In place of calculations or measurements, all entries below give a machine-learned model's estimate of what the named method would yield. Some random noise has been added.

The surrogate r2SCAN+rVV10 value of the relaxed work of separation (cost per unit area of detaching the film, with the impurity on the more favourable face) for Nb (110) on Pb-terminated PbTiO₃ (100) with a sheet density of 7.7e14 H atoms per cm² trapped beneath the film (remark: this method failed a lab check: a work of adhesion's change between two substrates) is 0.60 J/m^2.
For a single Fe interstitial added to a dopant-vacancy complex of composition Ge4V in diamond cubic Si (remark: all defects neutral), surrogate DFT-HSE06 gives the binding energy of the added interstitial as about 3.3 eV.
The relaxed separation energy per unit area for the Re (0001)/MoO₂ (010) stack with 0.38 ML of S between the layers (remark: not checked against measurements), according to surrogate DFT-r2SCAN, is 0.0 J/m^2.
In surrogate DFT-r2SCAN, the relaxed separation work (lower of the values for leaving the impurity on the film or on the substrate) associated with MgB-terminated MgB₂ (101̄4) coated with Al (111), with H impurities at 1.1e15 cm⁻² at the boundary (remark: not checked against measurements) is 1.1 J/m^2.
Going by surrogate r2SCAN+rVV10, the interfacial work of separation (both surfaces relaxed, impurity retained by the one that binds it more strongly) for a layer of Sn (100) on a substrate of Mo-terminated SrMoO₃ (001) with an amount of O equivalent to 0.40 ML sandwiched between them (remark: this method has passed no lab check, and failed one on pairs that react) should be about 0.60 J/m^2.
Density functional theory with surrogate DFT-r2SCAN puts the best-site segregation energy for the B_i defect placed at the IrO₂-on-Si (111) interface (remark: an idealized interface) at about -2.7 eV.
With exchange and correlation described by surrogate DFT-HSE06, the binding energy E_b for neutral defects (> 0 is attractive) for Re on Al's site next to interstitial B in theta-Al2O3 (C2/m) is 2.4 eV.
Checked the surrogate DFT-r2SCAN bulk-to-interface segregation energy for one Ta atom in an interstitial position at the plane of contact between Ta and Ge (110) (remark: an idealized interface) and got -5.2 eV.
System: the complex formed when interstitial C joins the vacancy-dopant cluster Al3V in diamond cubic Si (Fd-3m) (remark: all defects neutral); functional: surrogate DFT-HSE06; interstitial-to-cluster binding energy: about 5.7 eV.
With the surrogate DFT-HSE06 functional, the interstitial detachment energy (cost of moving the added interstitial far from the cluster, all species neutral) for the defect in diamond cubic Si (Fd-3m) made by adding vanadium at an interstitial site to a vacancy whose nearest neighbours include one In works out to 2.14 eV.
